Task: estimate the ML-r2SCAN+rVV10 result for single-layer α-In$_{2}$Se$_{3}$ (tetrahedral In down) on a ZrTe$_{2}$ electrode.
Answer: rigid work of separation 0.26 J m-2

Q: What does ML-r2SCAN+rVV10 give for single-layer WSSe (Se side down) on a Ru(0001) electrode?
A: The rigid work of separation is 1.27 J m-2.